Approximate values: calculated results with some random noise added.

For a system consisting of a vacancy of O next to a vacancy of O in cubic Y2O3 (Ia-3), the approximate HSE pair binding energy for V_O′ + V_O^{×} ⇌ (V_O–V_O)′ (positive = bound) is about 0.01 eV.
Turning to F incorporated on the O sublattice neighboring Na incorporated on the Sn sublattice in alpha-OSn, the approximate HSE pair binding energy for EF = Ev + Eg/2 (positive = bound) amounts to about 0.5 eV.
Next is Al incorporated on the Ga sublattice neighboring Fe incorporated on the Ga sublattice in monoclinic Ga2O3, where approximate HSE puts the pair binding energy for n-type limit, EF = Ec (positive = bound) at about -0.1 eV.
The pair binding energy for EF = Ev + Eg/2 (positive = bound) that approximate HSE assigns to Cl on C's site next to interstitial N in 4H-SiC (P63mc) (remark: N_i can rearrange into a lower defect) is 1.7 eV.
Within the approximate HSE approximation, the pair binding energy for Hf_Si^{×} + F_i^{•} ⇌ (Hf_Si–F_i)^{•} (positive = bound) for Hf on Si's site next to interstitial F in alpha-quartz SiO2 (P3221) (remark: Hf_Si–F_i(+1) can rearrange into a lower defect; Hf_Si–F_i can rearrange into a lower defect; the host may rearrange around Hf_Si–F_i(+1); F_i(+1) can rearrange into a lower defect; F_i can rearrange into a lower defect) takes the value about 0.73 eV.
Density functional theory with approximate HSE puts the pair binding energy for B_Si^{×} + Ge_Si^{×} ⇌ (B_Si–Ge_Si)^{×} (positive = bound) for B incorporated on the Si sublattice neighboring Ge incorporated on the Si sublattice in 4H-CSi at about -0.1 eV.
